Machine-learned estimates follow: all values approximate what the named method would give, and none is a calculation or measurement. Some random noise has been added.

Density functional theory with ML-HSE06 puts the binding energy E_b (neutral defects, energy cost of separating the pair) for the complex formed by vanadium incorporated on the Ge sublattice and a B interstitial in zincblende SiGe (an ordered alloy) at 2.1 eV.
This section concerns a pair made of Cu at an interstitial site and an Au-on-Si substitution in zinc blende SiGe (ordered alloy phase), whose association energy (positive if bound) for neutral pair from neutral constituents in ML-HSE06 is 1.4 eV.
As for S on Ge's site next to interstitial Ta in diamond-cubic Ge (Fd-3m), the complex binding energy for neutral defects (isolated defects minus complex) with ML-HSE06 comes out at 2.08 eV.
For the Cᵢ–Au_{Ge} center in zinc-blende Si₀.₅Ge₀.₅ (ordered alloy structure), the ML-HSE06 pairing energy for neutral pair from neutral constituents (> 0 is attractive) is 1.21 eV.
Method: ML-HSE06; property: sequential binding energy (energy with which the preformed neutral cluster holds one further neutral interstitial); structure: the complex formed when one Hf atom in an interstitial position joins the BiV cluster in diamond cubic Si (Fd-3m); value: about 2.83 eV.
For the binding energy (positive if they attract) (between neutral defects) of an aluminum atom occupying a silicon lattice site next to aluminum at an interstitial site in zinc-blende Si0.5Ge0.5 (an ordered alloy), ML-HSE06 yields 2.00 eV.
The ML-HSE06 data give the binding energy (positive if they attract) (between neutral defects) for a Pd substitutional complexed with a Sb substitutional (PdGe–SbGe) in diamond-cubic Ge (Fd-3m, No. 227) as 1.7 eV.
Entry for Ag at an interstitial site held at the Zn2V complex in α-Ge: ML-HSE06 interstitial detachment energy (cost of moving the added interstitial far from the cluster, all species neutral) = 3.2 eV.
What does ML-HSE06 give for the binding energy (positive if they attract) (between neutral defects) of $\mathrm{In_{Si}}$-$\mathrm{Ni_{Ge}}$ in zinc-blende SiGe (F$\bar{4}$3m, no. 216, ordered alloy phase)? 0.6 eV.
The ML-HSE06 data give the pair binding energy (energy cost of separating the pair) for neutral pair from neutral constituents for Cr on Si's site next to interstitial Pt in zinc-blende SiGe (F-43m, an ordered alloy) as 2.0 eV.
The short answer is that the ML-HSE06 complex binding energy for neutral defects (positive means attraction) for Be on Si's site next to Br on Si's site in diamond cubic Si (Fd-3m) is 2.8 eV.
Here the binding energy (positive if they attract) (between neutral defects) for Cl in an interstitial position neighboring H in an interstitial position (Cl_i–H_i) in Ge is given by ML-HSE06 as 1.2 eV.
The ML-HSE06 prediction for the trapping energy (energy released when the neutral cluster binds one more neutral interstitial) of elemental silicon-I containing an interstitial Mo atom attached to a vacancy with three Ge on neighbouring lattice sites is 2.7 eV.
Based on ML-HSE06, the total neutral-cluster binding energy for a vacant site bordered by one B and two Ge in substitutional positions in silicon-I is estimated at 1.7 eV.
The ML-HSE06 value of the interstitial-to-cluster binding energy for Zr at an interstitial site held at the vacancy-dopant cluster B4V in diamond-cubic germanium (remark: all defects neutral) is 4.79 eV.
